Estimates for ideal, clean interfaces

According to ML-r2SCAN+rVV10, the CoSn2(101)/Er(0001) interface has an ideal work of separation (W_sep) of 2.8 J/m².
According to ML-r2SCAN+rVV10, Pmmn Cu3Ge(001) on P63mc GaN(10-10) (remark: this method failed a lab check: work of separation) has an ideal work of separation (W_sep) of 1.6 J/m².
At the ML-r2SCAN+rVV10 level, the Sc2C(0001)/BaMoO4(101) interface (remark: this method failed a lab check: work of separation) shows an ideal work of separation (W_sep) of 1.8 J/m².
According to ML-r2SCAN+rVV10, the Pa(101)/NiSb(10-10) interface has an ideal work of separation (W_sep) of 3 J/m².